Surrogate-model predictions

ML-estimated DFT-HSE06 gives a K–Zr defect pair (K_i–Zr_Hf) in baddeleyite-type hafnia a binding energy of the complex (positive if bound) for neutral defects of 0.36 eV.

ML-predicted DFT-HSE06 predicts that a Na–O defect pair (Na_i–O_Si) in 4H-silicon carbide has a binding energy of the complex (positive if bound) for (O_Si-Na_i)^+ formed from O_Si^0 + Na_i^+ of 1.13 eV.

ML-DFT-HSE06 predicts that a Re–Be defect pair (ReGa–BeZn) in IGZO (InGaZnO4) (P2/m) (long-range-ordered alloy) (remark: shallow levels aren't counted) has a trap level Et − Ev (0/+) of 2.9 eV.

ML-estimated DFT-r2SCAN predicts that the B–vacancy pair moving on the Si sublattice in silicon (Si) (Fd-3m) (diamond-cubic, charge state +1) has a migration barrier of 2.2 eV.

estimated DFT-HSE06 gives Li on Ga's site next to Sc on Ga's site in beta-Ga2O3 (C2/m) a binding energy of the complex (positive if bound) for (Li_Ga-Sc_Ga)^- formed from Li_Ga^- + Sc_Ga^0 of 0.14 eV.

ML-predicted DFT-HSE06 gives Sr on Zr's site next to interstitial K in monoclinic ZrO2 (P21/c) a binding energy of the complex (positive if bound) for neutral defects of 4.11 eV.

surrogate DFT-HSE06 predicts that P on Mg's site next to interstitial H in MgO (Fm-3m) has a binding energy of the complex (positive if bound) for (P_Mg-H_i)^2- formed from P_Mg^- + H_i^- of 2.19 eV.

ML-DFT-HSE06 predicts that Ta on Zr's site next to interstitial H in HfZrO4 (Pc) (an ordered alloy) (remark: shallow levels aren't counted) has an acceptor ionization energy (−/0) of 4.81 eV.